Machine-learning estimates, not calculations

PbTe (100) (Fm-3m)/InGaSb2 (001) (P-4m2) [zincblende (100)] interface / estimated r2SCAN+rVV10 / work of separation 0.7 J/m²
RuB2 (100) (Pmmn)/LaZn (111) (Pm-3m) interface / estimated r2SCAN+rVV10 / work of separation 3.13 J/m²
BaNbO3 (100) (Pm-3m)/CuSe2 (101) (Pnnm) interface / estimated r2SCAN+rVV10 / work of separation 1.93 J/m²
PdGa (110) (P213)/Os (0001) (P63/mmc) interface / estimated r2SCAN+rVV10 / work of separation 3.79 J/m²
Al (111) on top of Al-terminated 211 MAX-type Nb2AlC (0001) / estimated r2SCAN+rVV10 (remark: this method has passed no lab check, and failed one on pairs that react) / work of separation 2.38 J/m²
Fm-3m Ni(100) on Pbcn W2C(111) / estimated r2SCAN+rVV10 / work of separation 4.63 J/m²
Pm-3m TbZn(110) on Fm-3m ThN(100) / estimated r2SCAN+rVV10 / work of separation 2.01 J/m²
Ga (010) on top of FeSi-type RhSi (001) / estimated r2SCAN+rVV10 (remark: this method has passed no lab check, and failed one on pairs that react) / work of separation 2.16 J/m²
Sc3InN (110) (Pm-3m)/CoSi (110) (P213) interface / estimated r2SCAN+rVV10 / work of separation 3.16 J/m²
Ag (100) (Fm-3m)/Tl2O (0001) (R-3m) interface / estimated r2SCAN+rVV10 (remark: this method failed a lab check: work of separation) / work of separation 0.97 J/m²
Pm-3m ScAl3(111) on P4/nmm PbClF(001) / estimated r2SCAN+rVV10 (remark: this method failed a lab check: work of separation) / work of separation 0.47 J/m²
BaO2H2 (001) (P21/c)/CuGaSe2 (101) (I-42d) interface / estimated r2SCAN+rVV10 / work of separation 0.66 J/m²
Ru4Si3 (010) (Pnma)/AlF3 (10-11) (R-3c) interface / estimated r2SCAN+rVV10 (remark: this method failed a lab check: work of separation) / work of separation 0.62 J/m²
C2/c Ta6S(001) on P-31m SrSb2O6(10-11) / estimated r2SCAN+rVV10 (remark: this method failed a lab check: work of separation) / work of separation 4.2 J/m²
BaPbO3 (121) (Imma)/Cu2O (110) (Pn-3m) interface / estimated r2SCAN+rVV10 / work of separation 1.57 J/m²
TiAl(101) on Mo2C(111) (ζ-Fe2N structure) / estimated r2SCAN+rVV10 (remark: this method has passed no lab check, and failed one on pairs that react) / work of separation 3.78 J/m²
RbIO3 (11-20) (R3m)/MgSc2S4 (110) (Fd-3m) interface / estimated r2SCAN+rVV10 / work of separation 0.73 J/m²
ZrAl3 (001) (I4/mmm)/Mo3Ge (100) (Pm-3n) interface / estimated r2SCAN+rVV10 / work of separation 3.58 J/m²
Fm-3m ErSb(100) on Fm-3m YH2(111) / estimated r2SCAN+rVV10 / work of separation 1.35 J/m²
TiAlN2 (110) (P4/mmm) [rock salt (100)]/ZrSiSe (001) (P4/nmm) interface / estimated r2SCAN+rVV10 / work of separation 0.84 J/m²
Cmce Bi2TeO6(010) on I41/a AgTcO4(001) / estimated r2SCAN+rVV10 / work of separation 0.84 J/m²
Y2C (0001) (R-3m)/HoRh (111) (Pm-3m) interface / estimated r2SCAN+rVV10 / work of separation 2.61 J/m²
LaNbO4 (22-1) (C2/c)/CuRhO2 (11-20) (R-3m) interface / estimated r2SCAN+rVV10 / work of separation 1.56 J/m²
Th (111) (Fm-3m)/NbN (10-12) (P-6m2) interface / estimated r2SCAN+rVV10 / work of separation 4.05 J/m²
Pm-3m Sc3InN(110) on Pnma Ir2Si(001) / estimated r2SCAN+rVV10 / work of separation 3.7 J/m²
P63/mmc Sr(10-10) on P6222 NbGe2(10-11) / estimated r2SCAN+rVV10 / work of separation 2.05 J/m²
NbAs2 (001) (C2/m)/NbGa3 (101) (I4/mmm) interface / estimated r2SCAN+rVV10 / work of separation 2.59 J/m²
HfW2 (110) (Fd-3m)/ScB12 (100) (Fm-3m) interface / estimated r2SCAN+rVV10 / work of separation 5.71 J/m²
InSe (0001) (P-6m2)/PbClF (001) (P4/nmm) interface / estimated r2SCAN+rVV10 / work of separation 0.18 J/m²
SrAg5 (10-10) (P6/mmm)/C (0001) (P63/mmc) interface / estimated r2SCAN+rVV10 / work of separation 0.63 J/m²
Pm-3m YPd3(111) on Pm-3m LaB6(111) / estimated r2SCAN+rVV10 / work of separation 3.28 J/m²
Pm-3m ScPd3(110) on P6/mmm ZrB2(0001) / estimated r2SCAN+rVV10 / work of separation 4.74 J/m²